Estimates from a network trained on simulations for real and hypothetical materials

1. MnVNi8Mo2P3 (C2/m): ML-r2SCAN meta-GGA daylight transmittance of a 10 nm film 17.3 %
2. Ti2ZnPd4Au2 (C2/m): ML-r2SCAN meta-GGA daylight transmittance of a 10 nm film 17.1 %
3. La3Pt12Sn (P4/mmm): ML-r2SCAN meta-GGA daylight transmittance of a 10 nm film 16.4 %
4. F2Cu4ZnGe3 (P-4m2): ML-r2SCAN meta-GGA daylight transmittance of a 10 nm film 34.8 %
5. BaCu2Ni2 (C2/m): ML-r2SCAN meta-GGA daylight transmittance of a 10 nm film 29.6 %
6. YHf2Ru2 (Cmcm): ML-r2SCAN meta-GGA daylight transmittance of a 10 nm film 23.9 %
7. La2Pd3AgSi4 (P-4m2): ML-r2SCAN meta-GGA daylight transmittance of a 10 nm film 34.4 %
8. Yb6In2P (Fm-3m): ML-r2SCAN meta-GGA daylight transmittance of a 10 nm film 29.1 %